Surrogate-model predictions

[surrogate hybrid DFT (HSE06)] AlN, Li_Al–V_Al pair (remark: shallow levels aren't counted): (2−/3−) level relative to the valence band maximum = 2.9 eV
[ML-predicted hybrid DFT (HSE06)] α-Al2O3 (R-3c), P on O's site next to Ti on Al's site: pairing energy (isolated defects minus complex) for p-type limit, EF = Ev = -1.65 eV
[ML-estimated hybrid DFT (HSE06)] wurtzite BeO (P63mc), As on Be's site next to P on O's site: pairing energy (isolated defects minus complex) for (As_Be-P_O)²⁺ from As_Be⁺ + P_O⁺ = 3.2 eV
[estimated hybrid DFT (HSE06)] 3C-SiC (F-43m, No. 216), vacancy-assisted diffusion of substitutional arsenic on carbon sites, triply positive: migration barrier = 6.39 eV
[estimated hybrid DFT (HSE06)] β-Si3N4, C_Si–Sn_Si pair: pairing energy (isolated defects minus complex) for (C_Si-Sn_Si)⁺ from C_Si⁺ + Sn_Si⁰ = 0.6 eV
[ML-predicted hybrid DFT (HSE06)] m-HfO2, Mg_Hf–Cr_i pair: pairing energy (isolated defects minus complex) for neutral pair from neutral constituents = 5.87 eV
[estimated DFT (r2SCAN)] MgO, Ag_i diffusion, net charge 0: migration barrier = 0.33 eV
[ML-estimated hybrid DFT (HSE06)] GaAs, As_Ga–Be_i pair (remark: shallow levels aren't counted): (2+/0) level relative to the valence band maximum = 0.88 eV